Learned estimates of DFT results for possibly hypothetical materials.

Crystal  Method  Remark  Electron barrier height [eV]
Pm-3m PrMg(100) on R-3m Ba3V2O8(0001)  ML-r2SCAN+rVV10 with HSE06 band edges  this method failed a lab check; 4f levels left out  0.41